Estimates, from a fitted model

# ML-estimated band-gap energy [eV]; ML-estimated formation enthalpy [eV/atom]; ML-estimated elastic modulus [gigapascals]; ML-estimated volume per atom [Å^3]; ML-estimated total thermal conductivity [W m⁻¹ K⁻¹]
K₂WSe₃O₁₃ = 3.66 -1.33 41.1 15.28 1.47
calcium nickel titanium oxide (CaNi₃Ti₄O₁₂) = 2.25 -2.71 265 10.07 2.90
GaBi₂ClO₄ = 2.68 -1.59 93 15.68 1.80
RbNb₃Cu₂N₂O₇ = 1.64 -1.91 146 13.54 1.98
K2.92Cs0.08EuCl6 = 2.98 -2.35 21.4 31.5 1.25
nickel zinc tin oxide (Ni₀.₀₉₆Zn₁.₈₂₄Sn₁.₀₄O₄) = 3.55 -1.86 168 11.42 5.4
Cs2Tb2PdI6Br6 = 1.62 -1.51 14.0 40.0 0.475
Dy₆Sn₂Se₁₁S₂ = 1.34 -1.63 76 24.1 0.78
cesium lithium zinc oxide (CsLiZnO₂) [P3̄m1] = 4.24 -1.80 75 15.47 1.86
neodymium hafnium lead sulfide (Nd₂HfPbS₆) = 1.35 -1.82 86 22.9 0.76
NbCs₁.₃₉₂Te₂.₉₅Se₀.₀₅ = 0.82 -0.82 19.7 40.1 0.61
SrMg₀.₉₈Co₀.₀₂SF = 2.14 -2.72 87 18.77 5.5
Br₆Cd₄Se = 3.12 -0.97 27.2 28.9 0.70
CsMg₀.₉Tm₀.₁Br₁.₈F₁.₂ = 6.80 -2.63 32.2 26.7 0.75
Ca₀.₉₈Sr₀.₀₂Cu₃Ti₄O₁₂ = 1.61 -2.60 268 10.07 3.17
Cd₃(AsS₄)₂ = 2.43 -0.42 39.2 23.6 1.26
CBr₃.₉₆Cl₀.₀₄ = 3.68 0.02 11.3 31.2 1.11
GaCu2Pt3S6 = 1.00 -0.50 95 17.91 3.48
SrGaAsO = 1.79 -1.76 92 20.8 3.64
SnS₀.₃Se₁.₇ = 1.30 -0.45 48.3 25.4 3.25
MnBrF₇ = 2.75 -1.72 24.6 14.68 1.29
Na₂BeGeTe₄ = 1.14 -0.57 24.3 28.1 0.94
Na₃Li₃In₁.₉Al₀.₁F₁₂ = 7.46 -3.01 56 12.44 2.10
DyTlSe2 = 1.49 -1.51 60 28.5 1.07
WS₀.₅₇Se₁.₄₃ = 1.73 -0.70 95 19.59 27.4
potassium molybdenum oxide (KMoO₂) = 2.04 -1.89 166 12.82 10.3
manganese cadmium selenide (Mn₀.₀₄Cd₀.₉₆Se) = 1.90 -0.72 41.3 27.9 4.55
gallium aluminum telluride (Ga₀.₉₇Al₀.₀₃Te) = 1.66 -0.54 37.7 30.1 6.0
sodium praseodymium oxide (NaPrO₂) [Pnma] = 4.63 -2.94 117 15.33 2.77
AgFeTeS = 0.40 -0.28 40.6 23.2 1.99
Lu₂Se₅O₁₃ = 4.51 -1.71 55 14.64 1.70
Sr₃In₂(PO₄)₄ = 4.35 -2.81 102 12.93 1.88